In Li0.01Zn0.75In2.1Ag0.19Te4 the ML-estimated fundamental gap is 1.23 eV at room temperature.
The room-temperature ML-estimated energy gap of Sr2Cr0.2B0.8ReO6 comes to 1.55 electron volts.
Chapter 3 focuses on Ba0.3Eu0.001ClI1.699, with an ML-estimated bandgap of 2.03 eV.
This thesis concerns CsGe0.9Sn0.1Br3, which has an ML-estimated fundamental band gap of 2.45 eV.
material=KV3S2O12, property=ML-estimated band gap, value=1.90 electron volts
At room temperature, Ag0.9Na0.1F2 (Pbca, #61) has an ML-estimated band gap of 1.79 eV.
Here we consider Ho2Ru2S7, which has an ML-estimated energy gap of 0.61 electron-volts.
Na0.9Cs0.1F's room-temperature ML-estimated fundamental gap is 10.31 eV.